Estimated by a model fitted to DFT

crystal, space group, case, theory, result
beta-gallium oxide, -, lanthanum–hafnium defect pair (LaGa–HfGa), ML-predicted HSE06, binding energy Eb (positive if bound) for neutral pair from neutral constituents 0.1 eV
θ-alumina, "C2/m, monoclinic", vacancy–niobium defect pair (VO–NbAl), ML-estimated HSE06, binding energy Eb (positive if bound) for (Nb_Al-V_O) (q = 0) from Nb_Al (q = 0) + V_O (q = 0) 0.95 eV
wurtzite GaN, P63mc, Se on N's site next to Sr on Ga's site, ML-predicted HSE06, binding energy Eb (positive if bound) for EF = Ev + Eg/2 0.38 eV
monoclinic hafnium oxide, -, potassium–scandium defect pair (K_i–Sc_Hf), ML-HSE06, binding energy Eb (positive if bound) for (Sc_Hf-K_i) (q = 0) from Sc_Hf (q = -1) + K_i (q = +1) 0.55 eV
HZO (HfZrO4), "Pc, monoclinic", "lutetium–aluminum defect pair (LuZr–AlZr), ordered arrangement of the alloy atoms", ML-predicted HSE06, binding energy Eb (positive if bound) for (Al_Zr-Lu_Zr) (q = 0) from Al_Zr (q = 0) + Lu_Zr (q = 0) 1.22 eV
monoclinic zirconia, -, titanium–selenium defect pair (TiZr–SeO), ML-predicted HSE06, binding energy Eb (positive if bound) for (Se_O-Ti_Zr) (q = -2) from Se_O (q = 0) + Ti_Zr (q = -2) 0.6 eV
bixbyite indium oxide, -, magnesium–cadmium defect pair (MgIn–CdIn), ML-HSE06, binding energy Eb (positive if bound) for (Cd_In-Mg_In) (q = +1) from Cd_In (q = +1) + Mg_In (q = 0) 1.12 eV
diamond cubic Si, Fd-3m, Pd on Si's site next to interstitial Cu, ML-predicted HSE06, binding energy Eb (positive if bound) for (Pd_Si-Cu_i) (q = 0) from Pd_Si (q = -1) + Cu_i (q = +1) 0.87 eV
4H-silicon carbide, -, complex of a vanadium-for-silicon substitution and a beryllium-for-silicon substitution, estimated HSE06, "binding energy Eb (positive if bound) for p-type limit, EF = Ev 0.37 eV"
antiferrodistortive strontium titanate, -, sulfur–nickel defect pair (SO–NiTi), ML-estimated HSE06, "binding energy Eb (positive if bound) for n-type limit, EF = Ec 0.36 eV"
zircon-type hafnium silicate, -, yttrium–sulfur defect pair (YHf–SO), estimated HSE06, binding energy Eb (positive if bound) for (S_O-Y_Hf) (q = -2) from S_O (q = -1) + Y_Hf (q = -1) -0.16 eV
CuAu-I ordered InGaAs2, "P-4m2, tetragonal", "potassium–titanium defect pair (K_i–Ti_Ga), ordered arrangement of the alloy atoms", surrogate HSE06, binding energy Eb (positive if bound) for (Ti_Ga-K_i) (q = +2) from Ti_Ga (q = +1) + K_i (q = +1) -0.23 eV
beta-Si3N4, P63/m, In on Si's site next to Zn on Si's site, estimated HSE06, binding energy Eb (positive if bound) for (In_Si-Zn_Si) (q = -2) from In_Si (q = -1) + Zn_Si (q = -1) -0.35 eV
rock salt magnesium oxide, -, nitrogen–scandium defect pair (N_i–Sc_Mg), estimated HSE06, binding energy Eb (positive if bound) for (Sc_Mg-N_i) (q = -1) from Sc_Mg (q = 0) + N_i (q = -1) 0.7 eV
h-BN, P63/mmc, Zr on B's site next to interstitial Li, ML-predicted HSE06, binding energy Eb (positive if bound) for (Zr_B-Li_i) (q = +2) from Zr_B (q = +1) + Li_i (q = +1) -0.29 eV
rutile (titanium dioxide), -, manganese–iron defect pair (Mn_i–Fe_Ti), surrogate HSE06, binding energy Eb (positive if bound) for (Fe_Ti-Mn_i) (q = -1) from Fe_Ti (q = -1) + Mn_i (q = 0) 0.4 eV
2H-MoS2, P63/mmc, Y on Mo's site next to interstitial Cr, surrogate HSE06, binding energy Eb (positive if bound) for (Y_Mo-Cr_i) (q = 0) from Y_Mo (q = -2) + Cr_i (q = +2) 1.97 eV
diamond (carbon), -, gallium–bismuth defect pair (GaC–BiC), ML-estimated HSE06, binding energy Eb (positive if bound) for (Bi_C-Ga_C) (q = +2) from Bi_C (q = +1) + Ga_C (q = +1) 2.37 eV
cubic calcium fluoride, -, nickel–fluorine defect pair (Ni_i–F_i), estimated HSE06, binding energy Eb (positive if bound) for EF = Ev + Eg/2 0.79 eV